Surrogate-model predictions

compound	functional	remark	ideal work of separation [J m-2]
orthorhombic TlI (001)/hexagonal BeO (10-10) interface	ML-estimated r²SCAN+rVV10	-	0.46
tetragonal Cr5B3 (112)/cubic NiAl (110) interface	ML-estimated r²SCAN+rVV10	-	4.14
tetragonal NbRu (101)/cubic Ir (100) interface	ML-estimated r²SCAN+rVV10	-	5.95
Ru(0001) on TaSi2(11−21) (C40 structure)	ML-estimated r²SCAN+rVV10	this method has passed no lab check, and failed one on pairs that react	5.17
Au (001) on TiO2-terminated BaTiO3 (001)	ML-estimated r²SCAN+rVV10	this method failed a lab check: a work of adhesion's change between two substrates	0.96
trigonal Co2AlSi2 (01-11)/tetragonal BaO2 (001) interface	ML-estimated r²SCAN+rVV10	this method failed a lab check: work of separation	1.88
tetragonal Ti4O5 (001)/cubic ScPdSb (110) interface	ML-estimated r²SCAN+rVV10	this method failed a lab check: work of separation	1.79
Fd-3m Bi2Ru2O7(100) on Pm-3m TmAu(110)	ML-estimated r²SCAN+rVV10	-	3.57
Pm-3m ScAl3(100) on Pm-3m Ba3SnO(100)	ML-estimated r²SCAN+rVV10	-	1.4
rhombohedral RbLuSe2 (0001)/rhombohedral ZrCl2 (0001) interface	ML-estimated r²SCAN+rVV10	-	0.17
cubic SrN2O6 (110)/rhombohedral RbNdO2 (10-14) interface	ML-estimated r²SCAN+rVV10	-	0.69
hexagonal Tb (10-11)/W (110) (Pm-3n) interface	ML-estimated r²SCAN+rVV10	-	3.99
hexagonal ZnO (0001)A/cubic CaO (100) interface	ML-estimated r²SCAN+rVV10	-	1.38
P3121 Te(10-10) on I-42m Cu2ZnSiTe4(001)	ML-estimated r²SCAN+rVV10	-	0.41
C2/m CoGe(001) on Pm-3m LuPd(110)	ML-estimated r²SCAN+rVV10	-	3.26
cubic YH2 (111)/tetragonal TiAl3 (001) interface	ML-estimated r²SCAN+rVV10	-	1.99
cubic Nb (110)/cubic LiBr (110) interface	ML-estimated r²SCAN+rVV10	this method failed a lab check: work of separation	0.76
tetragonal MoO2 (001)/tetragonal Ta5Si3 (211) interface	ML-estimated r²SCAN+rVV10	-	2.69
cubic TiIr3 (100)/cubic Pt (110) interface	ML-estimated r²SCAN+rVV10	-	5.92
Fm-3m NaI(100) on R-3m RbLaS2(10-14)	ML-estimated r²SCAN+rVV10	-	0.51
Sc (0001) on KTaO3 (110)	ML-estimated r²SCAN+rVV10	this method failed a lab check: a work of adhesion's change between two substrates	2.41
cubic PaN (100)/hexagonal MgMoN2 (0001) interface	ML-estimated r²SCAN+rVV10	this method failed a lab check: work of separation	1.38
Immm V3B4(110) on R-3m CuCrO2(1-102)	ML-estimated r²SCAN+rVV10	this method failed a lab check: work of separation	2.23
orthorhombic Cr3C2 (100)/hexagonal MnSb (10-10) interface	ML-estimated r²SCAN+rVV10	-	2.93